| Compound | Symmetry | Method | Result |
|---|---|---|---|
| monoclinic AuTaO4 | P21/c | ML-DFT-r2SCAN | high-frequency dielectric constant ε_∞ 6.7 |
| tetragonal AlGaGeS4 | P-4 | ML-DFT-r2SCAN | high-frequency dielectric constant ε_∞ 6.1 |
| monoclinic La2ZnCeO6 | P21/c | ML-DFT-HSE06 | high-frequency dielectric constant ε_∞ 4.5 |
| monoclinic MnSn2F6 | P21/c | ML-r²SCAN+U and HSE06 | high-frequency dielectric constant ε_∞ 2.6 |
| orthorhombic Ge5O12 | Pbcn | ML-HSE06, on the structure from r²SCAN+U | high-frequency dielectric constant ε_∞ 3.5 |
| orthorhombic Na2NiHfO4 | Pbcm | ML-HSE06, on the structure from r²SCAN+U | high-frequency dielectric constant ε_∞ 3.5 |
| Ca2MgWN4 | Pmn21 | ML-DFT-HSE06 | high-frequency dielectric constant ε_∞ 4.5 |
| Ag2SbS2 | P321 | ML-DFT-HSE06 | high-frequency dielectric constant ε_∞ 9 |
| orthorhombic ZnGaCrO4 | Imma | ML-r²SCAN+U and HSE06 | high-frequency dielectric constant ε_∞ 4.0 |
| cubic francium chloride | Pm-3m | ML-r²SCAN and r²SCAN+rVV10 | high-frequency dielectric constant ε_∞ 2.9 |
| trigonal Ga8Te3As5P | P3m1 | ML-r²SCAN and r²SCAN+rVV10 | high-frequency dielectric constant ε_∞ 11 |
| tetragonal HgBe4I10 | I-4 | ML-DFT-r2SCAN | high-frequency dielectric constant ε_∞ (r2SCAN) 3.7 |
| MnFe3(CO3)4 | R3 | ML-r²SCAN+U and HSE06 | high-frequency dielectric constant ε_∞ 3.2 |
| Cs2RbYF6 | Fm-3m | ML-DFT-HSE06 | high-frequency dielectric constant ε_∞ 2.1 |
| YSiSeO5 | R3 | ML-DFT-r2SCAN | high-frequency dielectric constant ε_∞ 3.4 |
| monoclinic Y6Zr3SbPt3O20 | Pm | ML-DFT-HSE06 | high-frequency dielectric constant ε_∞ 5.1 |
| tetragonal Ag3Ga3SiSe8 | P-4 | ML-DFT-HSE06 | high-frequency dielectric constant ε_∞ 6.6 |
| monoclinic Y3BiS6 | P21/m | ML-DFT-HSE06 | high-frequency dielectric constant ε_∞ 7.2 |
| monoclinic Zn2Sc2O5 | C2/c | ML-DFT-HSE06 | high-frequency dielectric constant ε_∞ 3.8 |
| Ac4La6Si5O25 | C2 | ML-DFT-HSE06 | high-frequency dielectric constant ε_∞ 3.5 |
| triclinic CaTeF6 | P-1 | ML-DFT-HSE06 | high-frequency dielectric constant ε_∞ 2.3 |
| monoclinic Sn2Ti3S8 | C2/m | ML-r²SCAN and r²SCAN+rVV10 | high-frequency dielectric constant ε_∞ 14 |
| rhombohedral Be2(BS3)Cl | R-3c | ML-DFT-HSE06 | high-frequency dielectric constant ε_∞ 3.8 |
| monoclinic Pb4SnSe6 | Cc | ML-r²SCAN and r²SCAN+rVV10 | high-frequency dielectric constant ε_∞ 11 |
| monoclinic CaHfFe6O11 | P21 | ML-HSE06, on the structure from r²SCAN+U | high-frequency dielectric constant ε_∞ 5.3 |
| rhombohedral Ba2LaNbO6 | R-3 | ML-DFT-r2SCAN | high-frequency dielectric constant ε_∞ (r2SCAN) 4.5 |
| monoclinic K3NpF6 | P21/c | ML-DFT-HSE06 | high-frequency dielectric constant ε_∞ 2.0 |
| CoSnF7 | P-1 | ML-DFT-HSE06 | high-frequency dielectric constant ε_∞ 2.5 |
| rhombohedral KSb3Mo3O15 | R3c | ML-DFT-r2SCAN | high-frequency dielectric constant ε_∞ 3.6 |
| tetragonal TaCdSbO6 | P42/mnm | ML-DFT-r2SCAN | high-frequency dielectric constant ε_∞ 4.5 |
| monoclinic Li2Ni2GaAlO6 | Cm | ML-DFT-HSE06 | high-frequency dielectric constant ε_∞ 3.7 |
| tetragonal TlBSe2 | I4/mcm | ML-DFT-HSE06 | high-frequency dielectric constant ε_∞ 7.7 |